Estimates, from a fitted model

Columns: ML-estimated electrical resistivity [μΩ cm]; ML-estimated thermal conductivity k [W/m·K]; ML-estimated modulus of compression [GPa]
orthorhombic SrBi2 (Cmcm) | 72, 11, 40.0
Li0.03Na0.97Ba | 59, 8, 8.3
La0.3Gd0.7H2 | 39, 21, 72
PrOs4Bi12 | 250, 1.5, 81
Tl0.9I0.1 | 64, 11, 28.6
MnCo | 20, 56, 168
PrPt2B2Sb | 110, 9, 170
Ce1.5Sm1.5ScO0.87 | 77, 6.1, 59
Rh0.8Os0.2 | 7.3, 110, 289
HoFe3C3 | 160, 8, 175
Y2InC | 59, 16, 82
Mo0.95Ti0.05Zn6 | 51, 16, 100
Nb3Sb7 | 80, 7.7, 106
Fe1.03Te0.92Se0.08 | 480, 2.4, 34.9
NiRhO2 | 9, 100, 199